These calculated values have been blurred a little, so none is exact

- zinc-blende InP in F-43m, O on P's site next to S on P's site: approximate HSE (remark: the host may rearrange around O_P–S_P(0)) binding energy (positive if they attract) (O_P(0) + S_P(+1) + e⁻ → O_P–S_P(0)) 0.52 eV
- HfO2 in Pca21, Sc on Hf's site next to a vacancy of O: approximate HSE binding energy (positive if they attract) (between neutral defects) 3.68 eV
- c-indium sesquioxide, (Si$_{\mathrm{In}}$ + Ti$_{\mathrm{In}}$) complex: approximate HSE binding energy (positive if they attract) (Si_In(+1) + Ti_In(+1) + h⁺ → Si_In–Ti_In(+3)) 0.49 eV
- monoclinic hafnium zirconate in Pc, (Al$_{\mathrm{Hf}}$ + La$_{\mathrm{Hf}}$) complex, ordered alloy phase: approximate HSE binding energy (positive if they attract) (Fermi level at mid-gap) 0.38 eV
- β-Ga2O3 in C2/m, Li on Ga's site next to interstitial Li: approximate HSE binding energy (positive if they attract) (between neutral defects) 4.31 eV
- diamond cubic Si in Fd-3m, S on Si's site next to interstitial F: approximate HSE binding energy (positive if they attract) (Fermi level at the valence band's top) 0.23 eV
- alpha-aluminium oxide in R-3c, (C$_{\mathrm{Al}}$ + Ga$_{\mathrm{Al}}$) complex: approximate HSE binding energy (positive if they attract) (C_Al(+2) + Ga_Al(0) → C_Al–Ga_Al(+2)) 0.43 eV
- wurtzite gallium(III) nitride, (As$_{\mathrm{N}}$ + Li$_{\mathrm{Ga}}$) complex: approximate HSE (remark: As_N–Li_Ga can rearrange into a lower defect) binding energy (positive if they attract) (between neutral defects) 1.66 eV
- α-quartz germanium oxide in P3$_1$21, (F$_{\mathrm{O}}$ + Va$_{\mathrm{Ge}}$) complex: approximate HSE (remark: F_O–v_Ge(+1) can rearrange into a lower defect; F_O–v_Ge can rearrange into a lower defect; v_Ge can rearrange into a lower defect) binding energy (positive if they attract) (Fermi level at mid-gap) 2.15 eV
- wurtzite AlN in P63mc, Be on Al's site next to a vacancy of Al: approximate HSE (remark: Be_Al–v_Al can rearrange into a lower defect; v_Al can rearrange into a lower defect) binding energy (positive if they attract) (between neutral defects) 0.9 eV
- zinc-blende GaAs in F-43m, As on Ga's site next to Sn on Ga's site: approximate HSE binding energy (positive if they attract) (As_Ga(0) + Sn_Ga(+1) + e⁻ → As_Ga–Sn_Ga(0)) -0.16 eV
- rhombohedral lanthanum aluminum oxide, (Hf$_{\mathrm{Al}}$ + Va$_{\mathrm{La}}$) complex: approximate HSE (remark: the host may rearrange around Hf_Al–v_La(0)) binding energy (positive if they attract) (Hf_Al(+1) + v_La(-1) → Hf_Al–v_La(0)) 0.4 eV